Machine-learning estimates, not calculations

Compound; System; Functional; Migration barrier [eV]
rock-salt MgO; migration of the Fe_Mg–V_Mg pair, charge state 0; surrogate HSE06; 2.46
diamond-cubic C; migration of the Sb_C–V_C pair, charge state +1; ML-estimated r2SCAN; 10.17